Properties predicted by machine learning (not calculations)

With ML-GGA-PBEsol, we obtain for Sb3Sc4Se [No. 65] an intrinsic resistivity at 300 K of 20.7 uOhm cm.

With ML-r2SCAN meta-GGA, we obtain for Ca2Ga2MgNbO8 [No. 14] an electron band mass of 2.71 mₑ.

Calculations on Fe3MgC2 [P63/mmc] with ML-r2SCAN meta-GGA yield a predicted VBM–CBM gap of 0.00 eV.

Calculations on Cu2Mn6S4Se3Te [No. 2] with ML-GW (G0W0@r2SCAN) yield a predicted VBM–CBM gap of 1.06 eV.

With ML-r2SCAN with hybrid band edges, we obtain for amorphous Ti0.9Al0.1O1.42N0.35 on GaN (remark: a learned potential made the glass; this method failed a lab check) an electron injection barrier of 0.30 eV.

With ML-r2SCAN meta-GGA, we obtain for α-lithium orthoborate a hole mass of 6.2 mₑ.

Calculations on substitutional P on the S site in mercury sulfide [No. 216] (growth conditions most conducive to defect formation) with ML-r2SCAN+rVV10 with HSE06 band edges (remark: further charges may be stable) yield an energy of defect formation with the Fermi level at the gap centre of 1.17 eV.

Calculations on the (1 1 0) surface plane of Hf3N2O3 [No. 63] with ML-r2SCAN+rVV10 yield an ionisation energy of 5.61 eV.